Estimates, from a fitted model

ML-estimated bulk modulus B [GPa]
CuAs3 68
AlMo3H6ClO13 34.7
ErCoGe3 (I4mm, No. 107) 105
CsP4F13 8.5
Y2Au4O9 152
Cu2Mo3N 269
LaPt4Al12 126
Al2Lu2O7Sr 188